# Predictions of a model fitted to DFT (not calculations)

Compound	Method	Interfacial energy σ [J/m2]
Ta2AlC on silicon(001), with Pt segregation	ML-r2SCAN meta-GGA	0.41
V3Ir on AlGaN2(000-1)	ML-r2SCAN meta-GGA	1.32
sodium on H-terminated diamond(111)	ML-r2SCAN meta-GGA	-0.78
titanium diboride on gallium antimonide (001)	ML-r2SCAN meta-GGA	2.34
indium triphosphide on gallium antimonide (001)	ML-r2SCAN meta-GGA	0.66
NbRh on Ga2AsP(110)	ML-r2SCAN meta-GGA	0.46
Nb3Au2 on GaN(000-1)	ML-r2SCAN meta-GGA	1.02
Y5Si3 on AlGaSb2(001)	ML-r2SCAN meta-GGA	-0.45
hafnium diboride on germanium(111)	ML-r2SCAN meta-GGA	1.93
ScNi2Ga on O-terminated diamond(110)	ML-r2SCAN meta-GGA	-2.47
Ni3Sn4 on Ga2AsP(001)	ML-r2SCAN meta-GGA	0.92
gadolinium disilicide on boron phosphide (110)	ML-r2SCAN meta-GGA	0.72
LaOs2 on O-terminated diamond(111)	ML-r2SCAN meta-GGA	-4.57
NbO on AlSb(001)	ML-r2SCAN meta-GGA	-0.82
LaGa2 on zinc sulfide (110)	ML-r2SCAN meta-GGA	-0.55
YIr2 on germanium(111)	ML-r2SCAN meta-GGA	0.28